Surrogate-model predictions

1. rutile TiO$_{2}$, pair made of a lithium interstitial defect and a hydrogen interstitial defect (Li$_{i}$–H$_{i}$): estimated DFT-HSE06 (remark: shallow levels aren't counted) E(+/2+) - E$_{VBM}$ 3.23 eV
2. rutile GeO$_{2}$ (P4$_{2}$/mnm), pair made of germanium-site molybdenum and germanium-site aluminum (Mo$_{Ge}$–Al$_{Ge}$): surrogate DFT-HSE06 (remark: shallow levels aren't counted) E(0/+) - E$_{VBM}$ 2.67 eV
3. diamond cubic Si, pair made of a sodium interstitial defect and a copper interstitial defect (Na$_{i}$–Cu$_{i}$): ML-DFT-HSE06 (remark: shallow levels aren't counted) E(0/+) - E$_{VBM}$ 0.95 eV
4. monoclinic ZrO2 (P21/c), Lu on Zr's site next to Ta on Zr's site: estimated DFT-HSE06 (remark: shallow levels aren't counted) E(0/+) - E$_{VBM}$ 0.34 eV
5. bixbyite In$_{2}$O$_{3}$ (Ia$\bar{3}$), pair made of a fluorine interstitial defect and indium-site lithium (F$_{i}$–Li$_{In}$): ML-estimated DFT-HSE06 (remark: shallow levels aren't counted) E(-/0) - E$_{VBM}$ 1.13 eV
6. 4H-SiC, pair made of a silicon antisite on the carbon site and silicon-site iodine (Si$_{C}$–I$_{Si}$): ML-estimated DFT-HSE06 (remark: shallow levels aren't counted) E(+/2+) - E$_{VBM}$ 1.22 eV
7. alpha-SnO (P4/nmm), pair made of a copper interstitial defect and tin-site boron (Cu$_{i}$–B$_{Sn}$): ML-estimated DFT-HSE06 (remark: shallow levels aren't counted) E(0/+) - E$_{VBM}$ 0.08 eV
8. wurtzite GaN (P6$_{3}$mc), pair made of a lithium interstitial defect and nitrogen-site fluorine (Li$_{i}$–F$_{N}$): ML-DFT-HSE06 (remark: shallow levels aren't counted) E(+/3+) - E$_{VBM}$ 1.96 eV
9. α-Al2O3 (R-3c), vacancy of Al next to interstitial C: ML-estimated DFT-HSE06 (remark: shallow levels aren't counted) E(-/+) - E$_{VBM}$ 2.8 eV
10. monoclinic HfO$_{2}$, pair made of a nickel interstitial defect and oxygen-site tellurium (Ni$_{i}$–Te$_{O}$): ML-predicted DFT-HSE06 (remark: shallow levels aren't counted) E(2-/-) - E$_{VBM}$ 5.3 eV
11. cubic Y2O3 (Ia-3), As on Y's site next to Zn on Y's site: estimated DFT-HSE06 (remark: shallow levels aren't counted) E(3-/-) - E$_{VBM}$ 4.41 eV
12. wurtzite AlN, pair made of a nitrogen interstitial and aluminum-site arsenic (N$_{i}$–As$_{Al}$): ML-DFT-HSE06 (remark: shallow levels aren't counted) E(+/2+) - E$_{VBM}$ 0.88 eV